Output of a DFT surrogate for real and hypothetical materials (not simulated directly):

When the (001) facet of monoclinic FeCo6 (No. 12) is calculated with ML-r²SCAN, the surface formation energy is 2.68 J/m².

We ran ML-r2SCAN with HSE06's shift on amorphous Ge–Si–Te–Se (61 at.% Ge, 10 at.% Si, 14 at.% Te and 15 at.% Se) (remark: a learned potential made the glass; this method failed a lab check) and found that its estimated optical band gap (Tauc) is 0.53 eV.

When a Ru3Pt/a-HfSiO4 gate stack is calculated with ML-r²SCAN (remark: a learned potential made the glass; this method failed a lab check), the effective gate work function φm,eff is 4.87 eV.

When the (01-1) facet of triclinic C6H6KLiO7 (No. 2) is calculated with ML-r2SCAN+rVV10, the surface formation energy is 0.26 J/m².

We ran ML-r²SCAN on orthorhombic CaPtCuZn4 (No. 65) and found that its enthalpy of formation is -0.39 eV/atom.

We ran ML-r2SCAN+rVV10 on ZnP2O6 (P1) and found that its enthalpy of formation is -2.22 eV/atom.

When Fe and Sn on each other's sites in monoclinic FeSn2O2(AsO4)2 (No. 14) (charge: 0) is calculated with ML-r2SCAN+U, the ΔE for site exchange of a nearby atom pair is 0.63 eV.

When monoclinic CuNbO3 (No. 15) is calculated with ML-r²SCAN, the ion-clamped dielectric constant (r²SCAN) is 7.21.

When the (001) facet of monoclinic NiPtAs4 (No. 14) is calculated with ML-r²SCAN, the surface formation energy is 1.11 J/m².

We ran ML-r2SCAN+rVV10 on Sr6LaN5 (P63/mcm) and found that its shear elastic modulus is 25.6 GPa.

We ran ML-r2SCANh on monoclinic GaB2As3 (No. 9) and found that its εs is 10.8.

We ran ML-r2SCAN with HSE06 band edges on O_F in tetragonal EuOF (No. 129) (remark: further charges may be stable) and found that its (0/-1) defect level above the top of the valence band is 1.45 eV.